{"compound": "Al₃In₉P₈", "space_group": "I4/mmm", "method": "ML-DFT (r2SCAN)", "resistivity at 300 K [μΩ cm]": 66}
{"compound": "Ca₂Pd₄InSn", "space_group": "P3̄m1", "method": "ML-DFT (r2SCAN)", "resistivity at 300 K [μΩ cm]": 11.8}
{"compound": "Ti₂HfAl", "space_group": "Fm3̄m", "method": "ML-DFT (r2SCAN)", "resistivity at 300 K [μΩ cm]": 60}
{"compound": "zirconium dialuminide", "space_group": "Pnma", "method": "ML-DFT (r2SCAN)", "resistivity at 300 K [μΩ cm]": 23.0}
{"compound": "EuTa₂Co₂Ge₃", "space_group": "P4mm", "method": "ML-DFT-PBEsol", "resistivity at 300 K [μΩ cm]": 58}
{"compound": "BaRh2Ge2", "space_group": "I4/mmm", "method": "ML-DFT (r2SCAN)", "resistivity at 300 K [μΩ cm]": 20.9}
{"compound": "U₄Zn₂O", "space_group": "C2/m", "method": "ML-DFT (r2SCAN)", "resistivity at 300 K [μΩ cm]": 107}
{"compound": "Ca4IrO6", "space_group": "R-3c", "method": "ML-DFT (r2SCAN)", "resistivity at 300 K [μΩ cm]": 91}